Surrogate-model predictions

Q: What does surrogate r²SCAN+rVV10 give for a film of Mo<sub>5</sub>Ge<sub>3</sub>(101) (I4/mcm) on WN(0001) (P-6m2)?
A: The work of separation (WoS) is 5.54 J m-2.

Task: estimate the surrogate r²SCAN+rVV10 result for R-3m Ge4As2Te7(0001) on P-3m1 SrMg2N2(0001).
Answer: work of separation (WoS) 0.55 J m-2

Q: What does surrogate r²SCAN+rVV10 give for a film of PdAs<sub>2</sub>(100) (Pa-3) on Xe(110) (Fm-3m) (remark: this method failed a lab check: work of separation)?
A: The work of separation (WoS) is 0.16 J m-2.

Task: estimate the surrogate r²SCAN+rVV10 result for the Rh(111)–zircon-type ScPO<sub>4</sub>(100) interface (remark: this method failed a lab check: a work of adhesion's change between two substrates).
Answer: interfacial cleavage energy 0.8 J m-2

Q: What does surrogate r²SCAN+rVV10 give for I4/mcm Co2B(110) on I4/mmm La2O2Te(101) (remark: this method failed a lab check: work of separation)?
A: The work of separation (WoS) is 1.37 J m-2.

Q: What does surrogate r²SCAN+rVV10 give for a film of YB<sub>12</sub>(110) (Fm-3m) on CaBr<sub>2</sub>(110) (Pnnm) (remark: this method failed a lab check: work of separation)?
A: The work of separation (WoS) is 0.55 J m-2.

Q: What does surrogate r²SCAN+rVV10 give for a HoTe (100) [Fm-3m]/K2PtCl4 (001) [P4/mmm] stack (remark: this method failed a lab check: work of separation)?
A: The work of separation (WoS) is 0.39 J m-2.

Q: What does surrogate r²SCAN+rVV10 give for a film of PtGe(011) (Pnma) on Au(100) (Fm-3m)?
A: The work of separation (WoS) is 2.14 J m-2.